Estimates for ideal, clean interfaces

When Nb5Si3(110) on top of Hf3Ge2(110) is calculated with ML-estimated r2SCAN+rVV10, the W_sep is 3.9 J/m^2.

When Ti2O(10-10) on top of CuSe2(010) is calculated with ML-estimated r2SCAN+rVV10, the W_sep is 4.45 J/m^2.

When ThRh3(100) on top of PdSe2(001) is calculated with ML-estimated r2SCAN+rVV10 (remark: this method failed a lab check: work of separation), the W_sep is 2.6 J/m^2.

We ran ML-estimated r2SCAN+rVV10 on Mo3Ge(100) on top of Bi2GeO5(100) (remark: this method failed a lab check: work of separation) and found that its W_sep is 2.76 J/m^2.

We ran ML-estimated r2SCAN+rVV10 on Mo(110) on top of CaMg2Sb2(0001) (remark: this method failed a lab check: work of separation) and found that its W_sep is 1.84 J/m^2.

We ran ML-estimated r2SCAN+rVV10 on Zr2InN(0001) on top of Ge(110) (remark: this method failed a lab check: work of separation) and found that its W_sep is 3.47 J/m^2.

We ran ML-estimated r2SCAN+rVV10 on ZrS(001) on top of YZn(100) and found that its W_sep is 2.02 J/m^2.

When Ti(0001) on top of TlInS2(0001) is calculated with ML-estimated r2SCAN+rVV10 (remark: this method failed a lab check: work of separation), the W_sep is 0.95 J/m^2.